# Approximate values from a learned model for known or invented materials

Calculations on non-crystalline magnesium-selenium-sulfur (11 at.% Mg, 54 at.% Se and 35 at.% S) with ML-r2SCAN+rVV10 (remark: a learned potential made the glass) yield a density of 3.4 g cm⁻³.

With ML-r2SCAN+U, we obtain for NaFe(TeO4)2 in C2/m a bulk modulus of 60 GPa.

With ML-r2SCAN+U, we obtain for the (101) surface of Sr2FeO3Cl in P4/nmm (from the bulk band edges) a valence band maximum below the vacuum level of 5.0 eV.

Calculations on Sr4ZnAu3 in Pmm2 with ML-DFT-r2SCAN yield a bare plasma frequency ω_pl of 3.8 eV.